ML-r²SCAN+rVV10 gives amorphous Al-Mg-Zr-Ge-O (cation ratio Al:Mg:Zr:Ge = 64:25:7:4) (remark: a learned potential made the glass) a ρ of 3.4 g/cm³.